Machine-learning estimates for known or invented materials

I3PbRb [P21/m], (111) facet by ML-r2SCAN+rVV10 → VBM depth below vacuum 6.04 eV
PtNF [R-3m], (01-12) surface by ML-r2SCAN+rVV10 → VBM depth below vacuum 6.68 eV
F22Mo3OSeSi2 [P-1], (10-4) facet by ML-r2SCAN+rVV10 → VBM depth below vacuum 8.99 eV
Cu2Mo2O8Zn [P21/c], (010) facet by ML-DFT-r2SCAN → VBM depth below vacuum 5.79 eV
ordered Zr0.75Ti0.25O2 [P21/c], (11-1) facet by ML-r2SCAN+rVV10 → VBM depth below vacuum 7.16 eV
Ca3Ga2InN9Ti3 [P-1], (02-1) facet by ML-DFT (LDA) → VBM depth below vacuum 4.12 eV
Al3GdLu2O9 [I4/mcm], (101) facet by ML-DFT-r2SCAN → VBM depth below vacuum 6.28 eV
Cl2OS [P21/c], (100) facet by ML-r2SCAN+rVV10 → VBM depth below vacuum 7.61 eV
CuLaOSe [P4/nmm], (111) facet by ML-DFT-r2SCAN → VBM depth below vacuum 3.65 eV
LiOCl [P212121], (001) surface by ML-r2SCAN+D4 → VBM depth below vacuum 7.08 eV
BaN2Ti [R-3m], (10-14) facet by ML-DFT-r2SCAN → VBM depth below vacuum 2.49 eV
CaCu2O2 [I41/amd], (103) facet by ML-r2SCAN+rVV10 → VBM depth below vacuum 4.16 eV